Estimated by a model fitted to DFT

ML-predicted r²SCAN+rVV10 run on orthorhombic Pd2B(101) with a hexagonal tantalum digermanide (0001) overlayer finished: ideal work of separation = 2.76 J/m2
ML-predicted r²SCAN+rVV10 run on rhombohedral lanthanum aluminate (10-14) with an orthorhombic BaSiN2(010) overlayer finished: ideal work of separation = 0.69 J/m2
ML-predicted r²SCAN+rVV10 run on Pm-3m TiIr3(100) on Pm-3n Mo3Ge(100) finished: ideal work of separation = 4.94 J/m2
ML-predicted r²SCAN+rVV10 run on rhombohedral indium fluoride (10-11) with a cubic K3OI(100) overlayer finished: ideal work of separation = 1.87 J/m2
ML-predicted r²SCAN+rVV10 run on tetragonal barium titanate (100) with a monoclinic arsenic telluride (100) overlayer finished: ideal work of separation = 0.31 J/m2
ML-predicted r²SCAN+rVV10 run on cubic Nb3Pt(100) with a hexagonal Ta2AlC(0001) overlayer finished: ideal work of separation = 5.39 J/m2
ML-predicted r²SCAN+rVV10 run on Pm-3m YPt3(100) on P42/mnm ZnF2(100) (remark: this method failed a lab check: work of separation) finished: ideal work of separation = 1.4 J/m2
ML-predicted r²SCAN+rVV10 run on tetragonal silver gallium sulfide (110) with a tetragonal Hf2Ge(101) overlayer (remark: this method failed a lab check: work of separation) finished: ideal work of separation = 1.95 J/m2